Formula  Space group  System  Functional  Remark  Result
NaAg$_2$Bi$_3$S$_6$  C2/m  neutral V$_{Bi}$, at the Bi-rich extreme  ML-r2SCAN meta-GGA  -  formation energy 2.4 eV
Sr$_2$BiAs$_2$  P4/mbm  -  ML-r²SCAN+rVV10  -  estimated E$_g$ 0.0 eV
NaC$_5$H$_2$O$_4$N$_2$·H$_2$O  P2$_1$/c  -  ML-r2SCAN meta-GGA  -  shear elastic modulus 11 GPa
GeVP  P-62m  -  ML-r2SCAN meta-GGA  -  free-carrier plasma frequency 2.2 eV
Na$_2$Cu$_2$TeO$_6$  C2/m  -  ML-r2SCAN meta-GGA  without LO-TO splitting  highest optical phonon frequency at Γ 651 cm⁻¹
In0.5Al0.5As/In0.5625Ga0.4375As on InAs(001)  -  -  ML-HSE06 + spin-orbit coupling  this method failed a lab check  valence band offset ΔE$_v$ (positive if lower in In$_{0.5625}$Ga$_{0.4375}$As) -0.3 eV
BaMg$_2$Cu(110) surface  Cmcm  -  ML-r2SCAN meta-GGA  -  workfunction 2.3 eV
SnB$_4$O$_7$  P222$_1$  -  ML-r2SCAN meta-GGA  -  electron effective mass m* 1.0 m_0
AgCuIn2Te4  P-1  -  ML-r²SCAN+rVV10  without LO-TO splitting  highest optical phonon frequency at Γ 181 cm⁻¹
Rh$_{16}$Pt$_7$Ni  Cm  -  ML-r2SCAN meta-GGA  -  incompressibility 281 GPa
Sc$_9$Ag$_2$B$_5$Se$_{22}$  P-6m2  -  ML-r2SCAN meta-GGA  -  electronic dielectric permittivity ε$_{el}$ (r2SCAN meta-GGA) 7.5
Ba$_{0.5}$Pb$_{0.5}$Hf$_{0.75}$Ge$_{0.25}$O$_3$/CaSnO$_3$, pseudomorphic on PrScO$_3$(001)  -  -  an ML model of a dielectric-dependent hybrid + spin-orbit coupling  this method failed a lab check  valence band offset ΔE$_v$ (positive if lower in CaSnO$_3$) 1.1 eV
amorphous Ti$_{0.58}$Al$_{0.25}$Te$_{0.17}$O$_{1.88}$  -  -  ML-r²SCAN+rVV10  a learned potential made the glass  formation energy E$_f$ -2.9 eV per atom
SiC  P63mc  V on Si's site, in the growth that favours it most  ML-r²SCAN with HSE06 band edges  further charges may be stable  formation energy for E$_F$ in the middle of the band gap 2.7 eV
ZrO(SeO$_3$)  P2$_1$2$_1$2$_1$  -  ML-r2SCAN meta-GGA  without LO-TO splitting  highest optical phonon frequency at Γ 914 cm⁻¹
ErSb (100) (Fm-3m)/CdCN$_2$ (01-12) (R-3m) Schottky contact  -  -  ML-r²SCAN+rVV10 with HSE06 band edges  this method failed a lab check; 4f levels left out  n-type SBH 1.5 eV
Sc$_2$Au$_3$Hf$_2$  Cmmm  -  ML-r2SCAN meta-GGA  -  formation energy from the elements -0.6 eV per atom
V$_2$InO$_6$  P2/c  -  ML-HSE06 hybrid DFT  -  estimated E$_g$ 2.2 eV
LuAl$_3$(BO$_3$)$_4$  P-1  -  ML-r2SCAN meta-GGA  -  electron effective mass m* 1.9 m_0
Ca$_{0.5}$Pb$_{0.5}$SnO$_3$/Y$_{0.5}$Bi$_{0.5}$ScO$_3$, pseudomorphic on LSAT(001)  -  -  an ML model of a dielectric-dependent hybrid + spin-orbit coupling  this method failed a lab check  valence band offset ΔE$_v$ (positive if lower in Y$_{0.5}$Bi$_{0.5}$ScO$_3$) -0.2 eV
SrB$_2$Te$_4$  P2$_1$/c  Te$_{B}$  ML-r²SCAN with HSE06 band edges  further charges may be stable  charge-state transition level (0/-1) referenced to the VBM 0.8 eV
La$_2$HfO$_5$(210) surface  Pnma  from the bulk band edges  ML-HSE06 hybrid DFT  -  ionization potential 6.8 eV
Ba$_2$VIn$_3$  Amm2  -  ML-r2SCAN meta-GGA  -  shear elastic modulus 19 GPa
YCu$_5$ (10-10) (P6/mmm)/Nb$_2$GaC (0001) (P6$_3$/mmc) stack  -  -  ML-r²SCAN+rVV10  this method failed a lab check  interface separation energy 3.8 J/m^2
Ru$_9$Zn$_7$Hf$_8$  Fm-3m  -  ML-r2SCAN meta-GGA  -  shear elastic modulus 68 GPa
K$_3$Sb (10-10) (P6$_3$/mmc)/AgAlSe$_2$ (101) (I-42d) heterojunction  -  -  ML-r²SCAN+rVV10 with HSE06 band edges  -  valence band offset ΔE$_v$ (positive if lower in AgAlSe$_2$) 1.8 eV
SnSe monolayer contacted by Ta$_2$Se  -  -  ML-r²SCAN+rVV10  -  unrelaxed work of adhesion 0.4 J/m^2
Cu$_2$ZnSiTe$_2$S$_2$  C2  N$_{Te}$  ML-DD-RSH-CAM  further charges may be stable  charge-state transition level (0/-1) referenced to the VBM 0.1 eV
NaAlTeO$_5$  Pnnm  -  ML-r2SCAN meta-GGA  -  effective mass of holes 2.6 m_0
monolayer MoS2 on Zr(0001)  -  -  ML-r²SCAN+rVV10  -  unrelaxed work of adhesion 3.0 J/m^2
KCuSc$_2$S$_4$(20-3) surface  P2/m  -  ML-r²SCAN+rVV10  -  ionization potential 4.4 eV
Mo (110)/diamond-type C (110)  -  -  ML-r²SCAN+rVV10 with HSE06 band edges  -  n-type SBH 4.1 eV